Predictions of a model fitted to DFT for possibly hypothetical materials (not simulated directly).

Li₄GeS₄ (No. 160) | ML-DD-r2SCANH with spin-orbit coupling | estimated band gap 3.87 eV
LiMgPS₄ (No. 82) | ML-DD-r2SCANH with spin-orbit coupling | estimated band gap 4.94 eV
Cs₂KScCl₆ (No. 225) | ML-HSE06 | estimated band gap 5.80 eV
Hf₂ZrO (No. 52) | ML-HSE06 | estimated band gap 0.00 eV